Predictions of a model fitted to DFT for real and hypothetical materials:

We ran ML-DFT-r2SCAN on AlN(000$\bar{1}$) with a Ru$_{2}$P overlayer and found that its areal energy density of the interface is 2.18 J/m². We ran ML-DFT-r2SCAN on GaN(0001) with an ErS overlayer and found that its areal energy density of the interface is 0.60 J/m². When ZnO(0001) with a Sc$_{3}$Si$_{5}$ overlayer is calculated with ML-DFT-r2SCAN, the areal energy density of the interface is -4.64 J/m². When 4H-SiC(000$\bar{1}$) with a Ti$_{2}$Cu$_{3}$ overlayer is calculated with ML-DFT-r2SCAN, the areal energy density of the interface is 1.15 J/m². When GaP(001) with a Pd$_{3}$P overlayer is calculated with ML-DFT-r2SCAN, the areal energy density of the interface is 0.74 J/m². We ran ML-DFT-r2SCAN on CdS(0001) with a Co$_{2}$Si overlayer and found that its areal energy density of the interface is 1.36 J/m². We ran ML-DFT-r2SCAN on H-terminated diamond(110) with a NbIr$_{3}$ overlayer and found that its areal energy density of the interface is 1.92 J/m². When AlGaN$_{2}$(0001) with a Tl overlayer is calculated with ML-DFT-r2SCAN, the areal energy density of the interface is 1.60 J/m². We ran ML-DFT-r2SCAN on Si(001) with an YNi overlayer, with segregated O and found that its areal energy density of the interface is -1.80 J/m². We ran ML-DFT-r2SCAN on Sc3In on BAs(001) and found that its areal energy density of the interface is -0.79 J/m². We ran ML-DFT-r2SCAN on 3C-SiC(001) with a CaSi overlayer and found that its areal energy density of the interface is 1.77 J/m². We ran ML-DFT-r2SCAN on BP(110) with a NiGe overlayer and found that its areal energy density of the interface is 1.74 J/m². When CdS(10$\bar{1}$0) with a TiSi overlayer is calculated with ML-DFT-r2SCAN, the areal energy density of the interface is 0.22 J/m². When SiGe(110) with a TiZn$_{3}$ overlayer is calculated with ML-DFT-r2SCAN, the areal energy density of the interface is 0.61 J/m². We ran ML-DFT-r2SCAN on BeTe(001) with a NiGe overlayer and found that its areal energy density of the interface is 1.31 J/m². When GaN(000$\bar{1}$) with a WIr$_{3}$ overlayer is calculated with ML-DFT-r2SCAN, the areal energy density of the interface is 1.97 J/m².